Machine-learning estimates, not calculations

Formula, Method, Remark, Work of separation [J/m²]
Fm-3m SrF2(111) on top of P-3m1 Mg3Sb2(0001), surrogate r2SCAN+rVV10, -, 0.51
Fm-3m Ba2MgWO6(100) on top of Fd-3m Si(110), surrogate r2SCAN+rVV10, -, 1.67
P63/mmc Os(0001) on top of Fm-3m SrO(100), surrogate r2SCAN+rVV10, this method failed a lab check: work of separation, 0.92
Cmmm Ta5B6(010) on top of C2/c GdNbO4(110), surrogate r2SCAN+rVV10, this method failed a lab check: work of separation, 1.21